Read every value below as a machine-learned estimate of what the stated method would give, not as a calculation or measurement. Some random noise has been added.

System: the interface between Y(0001) and Mo-ended CuAl2-type Mo2B(001) containing Si at a coverage of 0.62 ML (remark: not checked against measurements); functional: estimated r2SCAN; separation energy per unit area (after relaxation, impurity kept on the side that minimizes the energy): 3.38 J/m2.
With the estimated r2SCAN functional, the relaxed adhesion energy (work per area to split the interface, minimized over which surface keeps the impurity) for an interface holding an amount of Mg equivalent to 1/3 ML between NiAl(110) and rock salt-type TaN(110) (remark: not checked against measurements) works out to 1.7 J/m².
We consider Bi(0001) in contact with MnP-type NiSi(210) across an interface containing H impurities at 2.1e14 cm⁻² (remark: not checked against measurements), for which the estimated r2SCAN relaxed separation energy per unit area is 0.7 J/m².
We consider antifluorite-type Na2O(111) coated with Cr(110), with P at 2.9 atoms per nm² at the boundary (remark: not checked against measurements), for which the estimated r2SCAN separation energy per unit area (after relaxation, impurity kept on the side that minimizes the energy) is about 0.73 J/m2.
The estimated r2SCAN+rVV10 number for the work of separation (relaxed separated slabs minus the joined interface, per unit area, with the impurity on its preferred side) of the In(101)/C-ended ζ-Fe2N-type W2C(110) junction incorporating an amount of F equivalent to 0.44 ML (remark: this method has passed no lab check, and failed one on pairs that react) is 1.02 J/m2.
The table lists the estimated r2SCAN+rVV10 separation energy per unit area (after relaxation, impurity kept on the side that minimizes the energy) for the Bi(0001)-on-Al2O3(0001) (corundum structure) interface carrying a sheet density of 5.1e14 O atoms per cm² (remark: this method failed a lab check: a work of adhesion's change between two substrates) as 1.4 J/m2.
Property: relaxed work of separation (cost per unit area of detaching the film, with the impurity on the more favourable face); system: Ir(001) bonded to TiO2-ended cubic perovskite-type BaTiO3(001) with C at 1.6 atoms per nm² in between (remark: this method failed a lab check: a work of adhesion's change between two substrates); estimated r2SCAN+rVV10 value: 1.8 J/m2.
For the work of adhesion (energy per area to part the interface into relaxed surfaces, leaving the impurity where the energy is lower) of the Zn(0001)/Ti-ended Ti2AlC(0001) (211 MAX structure) interface after the addition of an amount of B equivalent to 0.22 ML (remark: this method has passed no lab check, and failed one on pairs that react), estimated r2SCAN+rVV10 yields 3.45 J/m².
The estimated r2SCAN+rVV10 number for the relaxed separation work of WSi2(001) (molybdenum disilicide structure) coated with TiN(001), with 1.2e15 C atoms per square centimetre at the boundary (remark: this method has passed no lab check, and failed one on pairs that react) is 0.43 J/m².
Note that the estimated r2SCAN+rVV10 relaxed work of adhesion for Ir(001) bonded to Pd2Si(10-11) (Fe2P structure) with 6.3e14 atoms/cm² of Mg in between (remark: this method has passed no lab check, and failed one on pairs that react) is 3.5 J/m².
Our estimated r2SCAN+rVV10 estimate of the relaxed separation energy per unit area for TiAl(101) on La2SiO5(-101) (X1 oxyorthosilicate structure) with 9.7e14 atoms/cm² of F where the two meet (remark: this method failed a lab check: a work of adhesion's change between two substrates) is 0.6 J/m².
Applied to Zn(0001) in contact with FeB-type HfSi(111) across an interface containing 9.3e14 B atoms per square centimetre (remark: not checked against measurements), estimated r2SCAN gives the work of separation (relaxed separated slabs minus the joined interface, per unit area, with the impurity on its preferred side) as 1.57 J/m².
Estimated r2SCAN+rVV10 predicts the relaxed adhesion energy (work per area to split the interface, minimized over which surface keeps the impurity) for Sc(0001) on spinel-type MgAl2O4(001) with a sheet density of 7.7e14 F atoms per cm² where the two meet (remark: this method failed a lab check: a work of adhesion's change between two substrates) to be 0.54 J/m².
The estimated r2SCAN+rVV10 functional places the relaxed work of adhesion for Ta(110) on ZrN(001) (rock salt structure) with N at a dose of 5.7e14 cm^-2 trapped beneath the film (remark: this method has passed no lab check, and failed one on pairs that react) at 2.6 J/m².
If estimated r2SCAN+rVV10 is used for TaN-ended ε-Fe2N-type Ta2N(-12-11) covered first with 4.9 B atoms per square nanometre and then with Sr(111) (remark: this method has passed no lab check, and failed one on pairs that react), the resulting relaxed separation work is 2.5 J/m².
